# Output of a DFT surrogate for materials that may not exist (not calculations)

Crystal & Space group & Case & Functional & Remark & Result \\
\hline
Mg$_{2}$InSbN$_{4}$ & Pmn2$_{1}$, no. 31 & C substituting for N & ML-r2SCAN with HSE06 band edges & further charges may be stable & acceptor level (0/-) above E$_{v}$ 1.8 eV \\
BiI$_{3}$ & R$\bar{3}$, no. 148 & Ga substituting for Bi & ML-r2SCAN+rVV10 with HSE06 band edges & further charges may be stable & acceptor level (0/-) above E$_{v}$ 2.4 eV \\
AlP0.125Sb0.875/InAs0.9375P0.0625 on GaSb(001) & - & - & ML-HSE06 + SOC & this method failed a lab check & conduction band offset of InAs$_{0.9375}$P$_{0.0625}$ with respect to AlP$_{0.125}$Sb$_{0.875}$ -1.3 eV \\
C12H20N2OSi & P21 & neutral O vacancy, O-rich & ML-r2SCAN meta-GGA & - & E$_{form}$ 3.5 eV \\
Au alloyed with Tl (T = 800 K) & - & - & ML-r2SCAN meta-GGA & - & intergranular segregation free energy -0.4 eV \\
La4Ge3As3Pd5Pt4 & Amm2 & - & ML-r2SCAN meta-GGA & - & plasma frequency 3.2 eV \\
Y$_{3}$Cu$_{3}$P$_{4}$ & I$\bar{4}$3d, no. 220 & Cu-on-Y antisite, at the allowed chemical potentials that minimize its formation energy & ML-r2SCAN with HSE06 band edges & further charges may be stable & formation energy with the Fermi level at midgap 1.6 eV \\
C10H8Cl2O2S2Ge & P-1 & - & ML-r2SCAN+rVV10 & - & electron effective mass 5 m_e \\